# Estimates from a network trained on simulations for possibly hypothetical materials (not simulated directly)

[ML-r2SCAN + SOC] Li6Br5F [C2/m]: conduction-band spin-splitting constant α = 0.0000 eV Å
[ML-r2SCAN + SOC] Rb4GeSb3W4S24 [P312]: conduction-band spin-splitting constant α = 0.0788 eV Å
[ML-r2SCAN + SOC] KNa4TaO5 [C2/m]: conduction-band spin-splitting constant α = 0.0000 eV Å
[ML-r2SCAN + SOC] LiCeYTe4 [Imma]: conduction-band spin-splitting constant α = 0.0000 eV Å
[ML-r2SCAN + SOC] Ag2AlBO4 [I-4]: conduction-band spin-splitting constant α = 0.0641 eV Å
[ML-r2SCAN + SOC] Pb(BF4)Br [C2/m]: conduction-band spin-splitting constant α = 0.0000 eV Å
[ML-r2SCAN + SOC] Rb4Zr2Ag4Pb3Se12 [Pna21]: conduction-band spin-splitting constant α = 0.2127 eV Å
[ML-r2SCAN + SOC] K4NaH5 [R-3m]: conduction-band spin-splitting constant α = 0.0000 eV Å
[ML-r2SCAN + SOC] Sr3SnH2 [Cmcm]: conduction-band spin-splitting constant α = 0.0000 eV Å
[ML-r2SCAN + SOC] BaTi(CrO4)2 [C2/m]: conduction-band spin-splitting constant α = 0.0000 eV Å
[ML-r2SCAN + SOC] Sr2LaSbO6 [R-3]: conduction-band spin-splitting constant α = 0.0000 eV Å
[ML-r2SCAN + SOC] (H3O)HSeO4 [P21/c]: conduction-band spin-splitting constant α = 0.0000 eV Å
[ML-r2SCAN + SOC] Sc6Al2PS6N3 [C2/m]: conduction-band spin-splitting constant α = 0.0000 eV Å
[ML-r2SCAN + SOC] HfSr(AsO4)2 [C2/m]: conduction-band spin-splitting constant α = 0.0000 eV Å
[ML-r2SCAN + SOC] C10H10Br2Sr6O2Mg [P2_1/m]: conduction-band spin-splitting constant α = 0.0000 eV Å
[ML-r2SCAN + SOC] KPO2F2 [P-1]: conduction-band spin-splitting constant α = 0.0000 eV Å